ML-HSE06 hybrid DFT predicts that monoclinic LiLaZrSn2Ta2O13 in P2_1 has a predicted energy gap of 5.21 eV.

ML-r2SCAN+D3 gives a-Ge<sub>36</sub>Se<sub>37</sub>Te<sub>27</sub> (remark: a learned potential made the glass) a ΔE<sub>form</sub> of -0.07 eV per atom.

ML-r2SCAN meta-GGA predicts that tetragonal AlHg<sub>2</sub>AgS<sub>4</sub> in #121 has a compression modulus of 63 GPa.

ML-r2SCAN meta-GGA gives tetragonal Cr<sub>3</sub>Y<sub>2</sub>O<sub>12</sub> in #113 (remark: without LO-TO splitting) an ω<sub>max</sub>(Γ) of 1033 1/cm.

ML-HSE06 + spin-orbit coupling gives the Cd<sub>x</sub>Mg<sub>1−x</sub>S (x = 0.1875)–MgS heterointerface (substrate: GaAs(110)) (remark: this method failed a lab check) a CBM of the second layer relative to the first layer of 0.39 eV.

ML-r2SCAN+rVV10 predicts that Pm-3m BaSnO<sub>3</sub>(100) with a Pm-3m LaSn<sub>3</sub>(100) overlayer, lattice match 3 (remark: this method failed a lab check) has an ideal work of separation of 2.05 J/m^2.

ML-HSE06, on the structure from r2SCAN+D4 predicts that rhombohedral PtS<sub>2</sub> in #166 has a high-frequency dielectric constant (HSE06) of 10.2.

ML-GGA-PBEsol predicts that orthorhombic SnZr<sub>6</sub>Sb in #38 has a formation energy of -0.47 eV per atom.

ML-r2SCAN with hybrid band edges predicts that the interface between Si<sub>0.6</sub>Al<sub>0.4</sub>O<sub>1.8</sub> and 4H-SiC (remark: a learned potential made the glass; this method failed a lab check) has an electron injection barrier of 2.17 eV.

ML-r2SCAN+rVV10 gives orthorhombic GeTeP in #55 a shear modulus of elasticity of 14.6 GPa.

ML-RPBE gives the (010) face of orthorhombic PtYAg in #63 a H<sub>2</sub>O adsorption energy using the revised PBE functional of Hammer, Hansen and Nørskov of -0.30 eV.

ML-r2SCAN meta-GGA predicts that orthorhombic NiLa<sub>2</sub>Ge<sub>6</sub> in #64 has a shear modulus of elasticity of 60 GPa.

ML-r2SCAN+rVV10 gives amorphous Ta<sub>2</sub>O<sub>5</sub>/B<sub>2</sub>O<sub>3</sub>-doped ZrO<sub>2</sub> (13.6 mol% Ta<sub>2</sub>O<sub>5</sub> and 9.9 mol% B<sub>2</sub>O<sub>3</sub>) (remark: a learned potential made the glass) a per-atom formation energy of -3.34 eV per atom.

ML-HSE06 + spin-orbit coupling gives the InSb–In<sub>0.6875</sub>Al<sub>0.125</sub>Ga<sub>0.1875</sub>Sb heterointerface (substrate: In<sub>0.0625</sub>Ga<sub>0.9375</sub>Sb(001)) (remark: this method failed a lab check) a CBM of the second layer relative to the first layer of 0.12 eV.

ML-r2SCAN meta-GGA predicts that SrAl2Br6 in R3 has a predicted energy gap of 4.11 eV.

ML-r2SCAN+rVV10 gives tetragonal SrSe<sub>2</sub> in #141 a hole mass of 0.70 m₀.

ML-HSE06 hybrid DFT predicts that Ba2Cu2HfS5 in C2/m has a predicted energy gap of 1.00 eV.

ML-GW (G0W0@r2SCAN) predicts that monoclinic FeSb<sub>3</sub>Os<sub>2</sub>SeS<sub>2</sub> in #9 has a predicted energy gap of 0.79 eV.

ML-r2SCAN meta-GGA gives rhombohedral InNb<sub>3</sub>As<sub>6</sub>O<sub>24</sub> in #146 a hole mass of 16.8 m₀.

ML-r2SCAN+rVV10 gives the (011) face of orthorhombic Ga<sub>2</sub>BeTe<sub>4</sub> in #66 (from the bulk band edges) an IP of 5.48 eV.

ML-r2SCAN with hybrid band edges predicts that the interface between Zr<sub>0.6</sub>Pr<sub>0.4</sub>O<sub>1.8</sub> and GaN (remark: a learned potential made the glass; this method failed a lab check; 4f levels left out) has an electron injection barrier of 1.53 eV.

an ML model of the study of a defect (r2SCAN, against HSE06's band edges) gives a Sb<sub>Te</sub> center in orthorhombic BaTe<sub>2</sub>O<sub>6</sub> in #63 (remark: further charges may be stable) a defect formation energy (DFE) with E<sub>F</sub> at the center of the band gap, under defect-favoring growth conditions of 0.70 eV.

an ML model of a dielectric-dependent hybrid + spin-orbit coupling gives the YLuO<sub>3</sub>–Sr<sub>x</sub>Ca<sub>1−x</sub>ZrO<sub>3</sub> (x = 0.5) heterointerface (substrate: PrScO<sub>3</sub>(001)) (remark: this method failed a lab check) a CBM of the second layer relative to the first layer of -1.33 eV.

ML-r2SCAN meta-GGA predicts that amorphous SiO2/HfO2 with an oxide layer of 75% Ge and 25% Ac (remark: a learned potential made the glass; this method failed a lab check; the HfO2 is largely crystalline) has a Vth change of -0.255 V.

ML-r2SCAN meta-GGA gives monoclinic Pt<sub>14</sub>Te<sub>25</sub> in #8 a shear modulus of elasticity of 31.5 GPa.

ML-r2SCAN meta-GGA predicts that the (211) face of tetragonal RhFeSrSi<sub>2</sub> in #119 has an E<sub>ad</sub> of H using r²SCAN of -0.55 eV.

ML-r2SCAN meta-GGA predicts that the (10-11) face of hexagonal Ga<sub>2</sub>Fe<sub>6</sub>B in #189 has an E<sub>vac</sub> − E<sub>F</sub> of 4.32 eV.

ML-r2SCAN+rVV10 predicts that Fm-3m VN(100) with a P-6m2 ZrTe(10-11) overlayer (remark: this method failed a lab check) has an ideal work of separation of 2.20 J/m^2.

an ML model of a learned potential predicts that a-La<sub>0.44</sub>Y<sub>0.38</sub>Si<sub>0.18</sub>O<sub>x</sub>N<sub>y</sub> (N/(N+O) = 0.23) has a volumetric mass density of 5.28 g/cm^3.

ML-r2SCAN meta-GGA predicts that a stack with a mixed oxide of lutetium (50%) and niobium (50%) between amorphous SiO<sub>2</sub> and amorphous HfO<sub>2</sub> (remark: a learned potential made the glass; this method failed a lab check; the HfO2 is largely crystalline) has a Vth change of -0.066 V.

ML-r2SCAN with HSE06's shift predicts that a-Ge<sub>22</sub>S<sub>27</sub>Se<sub>51</sub> (remark: a learned potential made the glass; this method failed a lab check) has a predicted Tauc optical gap of 1.92 eV.

ML-r2SCAN meta-GGA predicts that the (21-31) face of rhombohedral WSn<sub>15</sub>Ca<sub>16</sub>O<sub>48</sub> in #146 has an IP of 3.66 eV.